Estimated by a model fitted to DFT

NiSi(011) (Pnma)/Rh(100) (Fm-3m) stack / estimated r2SCAN+rVV10 / work of interfacial separation: 4.8 J m-2
Im-3m Fe(100) on Fd-3m ZnGa2O4(110) / estimated r2SCAN+rVV10 (remark: this method failed a lab check: work of separation) / work of interfacial separation: 1.8 J m-2
TaAs(103) (I4_1md)/Ti3AlC2(0001) (P6_3/mmc) stack / estimated r2SCAN+rVV10 / work of interfacial separation: 3.75 J m-2
Co(0001) (P6_3/mmc)/Hf3Al3C5(0001) (P6_3/mmc) stack / estimated r2SCAN+rVV10 / work of interfacial separation: 3.5 J m-2